Estimates from a network trained on simulations for materials that may not exist (not simulated directly)

ML-r²SCAN run on Sc3Au/amorphous SiO2 interface (remark: a learned potential made the glass) finished: work of separation with slabs frozen at the interface geometry = 3.26 J m⁻²
ML-r²SCAN run on CuMn/amorphous ZrO2 interface (remark: a learned potential made the glass) finished: work of separation with slabs frozen at the interface geometry = 1.30 J m⁻²
ML-r²SCAN run on Ti3Co/amorphous SiO2 interface (remark: a learned potential made the glass) finished: work of separation with slabs frozen at the interface geometry = 2.95 J m⁻²
ML-r²SCAN run on crystalline TaW/amorphous SiO2 interface (remark: a learned potential made the glass) finished: work of separation with slabs frozen at the interface geometry = 2.32 J m⁻²
ML-r²SCAN run on Cu3Pt/amorphous SiO2 interface (remark: a learned potential made the glass) finished: work of separation with slabs frozen at the interface geometry = 0.54 J m⁻²
ML-r²SCAN run on Zr3In on amorphous SiO2 (remark: a learned potential made the glass) finished: work of separation with slabs frozen at the interface geometry = 1.49 J m⁻²
ML-r²SCAN run on Cd3Zr/amorphous ZrO2 interface (remark: a learned potential made the glass) finished: work of separation with slabs frozen at the interface geometry = 1.48 J m⁻²
ML-r²SCAN run on Ta3Sb/amorphous HfSiO4 interface (remark: a learned potential made the glass) finished: work of separation with slabs frozen at the interface geometry = 0.56 J m⁻²